Q: What does ML-r2SCAN give for AlCo5Hf4 [P4/mmm, No. 123]?
A: The theoretical density is 11.5 g/cc.

Task: estimate the ML-r2SCAN result for ordered Hf0.5Zr0.5MoC2 [Pnnm, No. 58].
Answer: theoretical density 9.3 g/cc

Q: What does ML-r2SCAN give for K3Co(PO4)4 [Pm]?
A: The theoretical density is 2.65 g/cc.

Task: estimate the ML-r2SCAN result for V4Al2O13 [C2/m, No. 12].
Answer: theoretical density 3.59 g/cc